Surrogate-model predictions

| formula | functional | remark | result |
|---|---|---|---|
| Cmcm Y3Ge4(001) on P63/mmc Ru(10-10) | ML-estimated r2SCAN+rVV10 | - | work of interfacial separation 3.54 J/m^2 |
| TaSb2(10-1) [C2/m]/Ti3SiC2(0001) [P63/mmc] interface | ML-estimated r2SCAN+rVV10 | - | work of interfacial separation 2.83 J/m^2 |
| Li2S(110) [Fm-3m]/Pb2ZrTiO6(110) [I4mm] [perovskite (100)] interface | ML-estimated r2SCAN+rVV10 | - | work of interfacial separation 0.9 J/m^2 |
| PdHg(101) [P4/mmm]/Y2Si2O7(010) [C2/m] interface | ML-estimated r2SCAN+rVV10 | this method failed a lab check: work of separation | work of interfacial separation 0.79 J/m^2 |
| TiAl3(101) [I4/mmm]/Ga2O3(0001) [R-3c] interface | ML-estimated r2SCAN+rVV10 | this method failed a lab check: work of separation | work of interfacial separation 2.27 J/m^2 |
| Fm-3m Co2FeAl(110) on Pm-3m SrHg(111) | ML-estimated r2SCAN+rVV10 | - | work of interfacial separation 1.99 J/m^2 |
| In4Se3(010) [Pnnm]/AgLaOS(102) [P4/nmm] interface | ML-estimated r2SCAN+rVV10 | - | work of interfacial separation 0.54 J/m^2 |
| Cmcm MgTi2O5(001) on P3121 GeO2(10-10) | ML-estimated r2SCAN+rVV10 | - | work of interfacial separation 2.36 J/m^2 |
| FeRh(100) [Pm-3m]/ZrSi2(010) [Cmcm] interface | ML-estimated r2SCAN+rVV10 | - | work of interfacial separation 4.31 J/m^2 |
| I4/mcm Ta2B(001) on Pm-3m BaMoO3(100) | ML-estimated r2SCAN+rVV10 | - | work of interfacial separation 4.61 J/m^2 |
| In(101)/Na2O(111) stack | ML-estimated r2SCAN+rVV10 | this method failed a lab check: a work of adhesion's change between two substrates | work of separation (WoS) 0.59 J/m^2 |
| PtGe2(010) [Pnnm]/Ta(110) [Im-3m] interface | ML-estimated r2SCAN+rVV10 | - | work of interfacial separation 3.52 J/m^2 |
| Fm-3m Al(111) on Pnma Ca2GeO4(100) | ML-estimated r2SCAN+rVV10 | this method failed a lab check: work of separation | work of interfacial separation 0.74 J/m^2 |
| Im-3m V(110) on Pnma CaSnO3(010) | ML-estimated r2SCAN+rVV10 | this method failed a lab check: work of separation | work of interfacial separation 4.92 J/m^2 |
| ScSi(111) [Cmcm]/BeO(10-10) [P63mc] interface | ML-estimated r2SCAN+rVV10 | this method failed a lab check: work of separation | work of interfacial separation 0.63 J/m^2 |
| Ca(111)/YTaO4(010) stack | ML-estimated r2SCAN+rVV10 | this method failed a lab check: a work of adhesion's change between two substrates | work of separation (WoS) 1.16 J/m^2 |
| ZrAl3(001) [I4/mmm]/Ba2MgWO6(100) [Fm-3m] interface | ML-estimated r2SCAN+rVV10 | this method failed a lab check: work of separation | work of interfacial separation 2.33 J/m^2 |
| Ag(100) [Fm-3m]/TaNi2(112) [I4/mmm] interface | ML-estimated r2SCAN+rVV10 | - | work of interfacial separation 2.65 J/m^2 |
| Pt(001)/W2C(101) stack | ML-estimated r2SCAN+rVV10 | this method has passed no lab check, and failed one on pairs that react | work of separation (WoS) 4.91 J/m^2 |
| BaZnO2(0001) [P3121]/SiC(111)A [F-43m] interface | ML-estimated r2SCAN+rVV10 | - | work of interfacial separation 3.2 J/m^2 |
| NbTe2(20-1) [C2/m]/YB6(111) [Pm-3m] interface | ML-estimated r2SCAN+rVV10 | - | work of interfacial separation 0.58 J/m^2 |
| NbPd3(101) [I4/mmm]/MnO2(100) [P42/mnm] interface | ML-estimated r2SCAN+rVV10 | this method failed a lab check: work of separation | work of interfacial separation 3.84 J/m^2 |
| Ni3P(110) [I-4]/TiB(001) [Pnma] interface | ML-estimated r2SCAN+rVV10 | - | work of interfacial separation 4.4 J/m^2 |
| InBr(010) [Cmcm]/AgScO2(01-12) [R-3m] interface | ML-estimated r2SCAN+rVV10 | - | work of interfacial separation 0.56 J/m^2 |
| Pt6Si5(001) [P21/m]/Pd2B(010) [Pnnm] interface | ML-estimated r2SCAN+rVV10 | - | work of interfacial separation 2.83 J/m^2 |
| Pnma BaCO3(100) on Pnma GdAlO3(110) | ML-estimated r2SCAN+rVV10 | - | work of interfacial separation 1.44 J/m^2 |
| AlInAs2(100) [P-4m2] [zincblende (110)]/InSb(110) [F-43m] interface | ML-estimated r2SCAN+rVV10 | - | work of interfacial separation 0.63 J/m^2 |
| CuAu(110) [P4/mmm]/AlAs(111)A [F-43m] interface | ML-estimated r2SCAN+rVV10 | this method failed a lab check: work of separation | work of interfacial separation 1.64 J/m^2 |
| Pd3Sn(111) [Pm-3m]/Ge(110) [Fd-3m] interface | ML-estimated r2SCAN+rVV10 | this method failed a lab check: work of separation | work of interfacial separation 2.17 J/m^2 |
| La(0001) [P63/mmc]/ZrGe(110) [Pnma] interface | ML-estimated r2SCAN+rVV10 | - | work of interfacial separation 2.25 J/m^2 |
| NiSi(011) [Pnma]/CuAu(110) [P4/mmm] interface | ML-estimated r2SCAN+rVV10 | - | work of interfacial separation 2.72 J/m^2 |
| P63/mmc Ti2AlN(10-10) on Fd-3m TiW(100) [bcc (100)] | ML-estimated r2SCAN+rVV10 | - | work of interfacial separation 2.35 J/m^2 |